Properties predicted by machine learning for materials that may not exist:

Formula, Theory, Shortest distance across [Å]
Immm Nb3B4(001) on Ia-3 Lu2O3(100), ML-r²SCAN+rVV10, 1.97
C2/m Hf2Te(001) on Fd-3m Si(111), ML-r²SCAN+rVV10, 2.65